Estimated by a model fitted to DFT

Compound; Theory; Remark; Work of separation [J/m²]
tetragonal ZrS(001)/hexagonal BaAg₅(10-10); ML-predicted r2SCAN+rVV10; -; 0.9
cubic Fe₃O₄(100)/orthorhombic KAuO₂(010); ML-predicted r2SCAN+rVV10; this method failed a lab check: work of separation; 0.6